Estimates for ideal, clean interfaces

When fcc Pd(111) on a bcc Na(100) substrate is calculated with surrogate r2SCAN+rVV10, the interfacial work of separation is 1.89 J m⁻².